| formula | symmetry | system | functional | remark | result |
|---|---|---|---|---|---|
| Cs3AgCdSe2I2 | I-4m2 | - | ML-HSE06 | - | estimated energy band gap 2.51 eV |
| CsKPtSe2 | Imm2 | interstitial K, in the growth that favours it most | ML-r2SCAN+rVV10 with HSE06 band edges | further charges may be stable | defect formation energy with E_F halfway between the VBM and CBM 1.99 eV |
| Nb4GaC2S | P-6m2 | - | ML-PBEsol | - | estimated energy band gap 0.00 eV |
| amorphous ZnTaOx (Zn:Ta = 57:43) | - | - | ML-r2SCAN+rVV10 | a learned potential made the glass | density ρ 7.01 g cm⁻³ |
| La2SrTe4 | C2/m, no. 12 | - | ML-r2SCAN+rVV10 | - | bulk modulus K 28.6 GPa |
| In8As7P | F-43m | P on In's site | ML-DD-RSH-CAM | further charges may be stable | (1+/0) thermodynamic transition level above the valence band edge 0.58 eV |
| ZrC2O6 | P-1, no. 2 | neutral Zr vacancy, Zr-rich | ML-r2SCAN | - | formation enthalpy 15.79 eV |
| CsGdMnSe3 | Cmcm | - | ML-r2SCAN+rVV10 | - | shear elastic modulus 16.5 GPa |
| InMoO4 | Cmmm, no. 65 | - | ML-r2SCAN | - | bulk modulus K 212 GPa |
| InP/In0.25Al0.75As0.125Sb0.875 interface (substrate: InAs(001)) | - | - | ML-HSE06 + spin-orbit coupling | this method failed a lab check | barrier height for holes going from the first layer to the second layer -0.59 eV |
| amorphous Ag22Se42Te36 | - | - | ML-r2SCAN with HSE06's shift | a learned potential made the glass; this method failed a lab check | estimated Tauc optical gap 0.45 eV |
| amorphous aluminum lanthanum oxide (Al0.64La0.36O1.5) | - | - | ML-r2SCAN+rVV10 | a learned potential made the glass | elastic modulus 102 GPa |
| LiNaO2(10-1) | C2/m, no. 12 | - | ML-r2SCAN | - | ionization energy 4.23 eV |
| Y2Si2O7(110) (thortveitite type) covered by RuAl(110) | - | - | ML-r2SCAN+rVV10 with HSE06 band edges | - | Schottky barrier to the conduction band 2.42 eV |
| GdSi2/AlN(000-1) Schottky junction | - | - | ML-r2SCAN with HSE06 band edges | this method failed a lab check; 4f levels left out | Schottky barrier to the conduction band 2.84 eV |
| Ra2TaSbO6 | I4/m, no. 87 | - | ML-r2SCANh | - | static k value 61.5 |